Machine-learning estimates, not calculations

crystal  space group  system  theory  result
α-GaN  -  Ti atom occupying a Ga site beside Be at a Ga site  ML-HSE06  binding energy of the neutral pair 3.04 eV
α-Al2O3  -  substitutional F on the O sublattice beside a Cd atom occupying an Al site  surrogate HSE06  energy released by the reaction Cd_Al(-1) + F_O(-1) → Cd_Al–F_O(-2) 1 eV
monoclinic HfO2  -  La_Hf-P_O complex  ML-HSE06  energy gain upon La_Hf(-1) + P_O(+7) → La_Hf–P_O(+6) 1.85 eV
diamond cubic Si  Fd-3m  substitutional Be on the Si site as a nearest neighbour of P at a site normally held by Si  ML-HSE06  binding energy (positive if they attract) (Be_Si(-2) + P_Si(+1) → Be_Si–P_Si(-1)) 1.13 eV
4H-SiC  -  single Cl interstitial immediately neighbouring an extra Be atom between lattice sites  surrogate HSE06  pair binding energy for a Fermi level at the valence band's top -0.33 eV
w-AlN  -  nearest-neighbour configuration of Mn at a site normally held by Al and Cl at a site normally held by N  ML-predicted HSE06  fixed-charge binding energy for Cl_N(+2) + Mn_Al(-1) → Cl_N–Mn_Al(+1) 1.72 eV